compound & space group & case & theory & remark & ionisation energy [eV] \\
\hline
NaTbSe2 & #141 & (100) facet, from the bulk band edges & ML-r2SCAN & 4f levels left out & 5.21 \\